ML-HSE06 + spin-orbit coupling gives the interface of In₀.₂₅Ga₀.₇₅As₀.₁₈₇₅Sb₀.₈₁₂₅ with Hg₀.₄₃₇₅Cd₀.₄₃₇₅Mg₀.₁₂₅S₀.₆₈₇₅Se₀.₁₂₅Te₀.₁₈₇₅, strained to InP (001) (remark: this method failed a lab check) an electron barrier from the first layer into the second of -0.74 eV. ML-HSE06 + spin-orbit coupling gives Ge/Si0.9375Ge0.0625 on GaAs(001) (remark: this method failed a lab check) an electron barrier from the first layer into the second of -0.66 eV. ML-HSE06 + spin-orbit coupling gives the interface of GaAs₀.₅₆₂₅P₀.₄₃₇₅ with Al₀.₃₁₂₅Ga₀.₆₈₇₅As, strained to GaAs (110) (remark: this method failed a lab check) an electron barrier from the first layer into the second of 0.09 eV. ML-HSE06 + spin-orbit coupling gives the interface of Si₀.₂₈₁₂₅Ge₀.₇₁₈₇₅ with Si₀.₉₆₈₇₅Sn₀.₀₃₁₂₅, strained to Si₀.₂₅Ge₀.₇₅ (001) (remark: this method failed a lab check) an electron barrier from the first layer into the second of -0.60 eV.